These calculated values have been blurred a little, so none is exact.

With approximate r2SCAN, the grain boundary segregation free energy for the S impurity in Ag at T = 500 K is about -0.67 eV.
This section concerns the Ba impurity in Ag at T = 750 K, whose grain boundary segregation free energy in approximate r2SCAN is about -1.03 eV.
Checked the approximate r2SCAN grain boundary segregation free energy for the Pt impurity in Cu at T = 500 K and got about -0.26 eV.
We report the approximate r2SCAN grain boundary segregation free energy for gallium in hexagonal close-packed cobalt at 750 K as -0.2 eV.
The approximate r2SCAN result for the grain boundary segregation free energy of the O impurity in Ru at T = 400 K is about -1.3 eV.
The grain boundary segregation free energy obtained with approximate r2SCAN for Sc in Ru at 600 K is about -0.45 eV.
The value we adopt for the approximate r2SCAN grain boundary segregation free energy of the Sn impurity in W at T = 550 K is -1.5 eV.
Next is the I impurity in Co at T = 750 K, where approximate r2SCAN puts the grain boundary segregation free energy at -1.62 eV.
Note on the Sn impurity in Cu at T = 650 K: grain boundary segregation free energy with approximate r2SCAN is about -0.5 eV.
